Estimates, from a fitted model

For each compound: ML-estimated band gap [eV]; ML-estimated bulk modulus B [GPa]
ErP0.85As0.15O4 = 7.5 156
V3Bi(SrO4)3 = 2.6 74
CsZr0.55W1.45O6 = 3.5 65
BaHoCuS3 = 2.4 59
K2TiAg2S4 = 2.3 27.5
Hg0.85Sr0.15O = 2.3 58
P21/c WSI0.4Br3.6 = 1.7 11.4
RbMgBr3 = 6.3 18.4
La3Si0.96B0.04AgS7 = 2.7 67
K2Zn(ZrSe3)2 (P4/ncc, No. 130) = 1.5 27.2
Eu0.08Sr0.92Se = 3.2 47.9
Ti5SnO12 = 3.1 206
P63/mmc Ba3PrP3 = 0.9 41.7
NdTeCl = 1.7 61
Fdd2 BaMgSnSe4 = 2.2 28.5
SbO (Fm-3m, No. 225) = 1.5 61
Be0.33Mg0.67O (Fm-3m, No. 225) = 8.1 170
Dy6WO12 = 3.6 158
SiSe2O6 = 5.8 39.0
Al0.02Cd0.9Sb0.1Te0.98 = 1.3 38.1
Ag6As4S9 = 1.9 33.1
K0.9Na0.1CaCO3F = 6.8 55
Sr3N2 = 1.0 61
In0.98Mn0.01Sb0.99S0.02 = 0.28 47.6
Ag0.65Bi0.405Au0.045I2 = 1.6 15.7
GdTe2Ag = 1.1 43.8
SrHg2O2Br2 = 2.7 43.3
Rb0.8K0.2YbSe2 = 2.0 40.9
TiPtSi0.5Sn0.5 = 1.1 155
AgBiS0.01Se0.99O = 1.0 75
Mg0.15Hg0.85S = 1.3 58
RbB3P2S10 = 3.5 16.9